Estimates for ideal, clean interfaces

Compound	Method	Remark	Work of separation [J/m²]
Td-WTe2 (001)/chalcopyrite ZnSnSb2 (101) interface	estimated r²SCAN+rVV10	this method failed a lab check: work of separation	0.35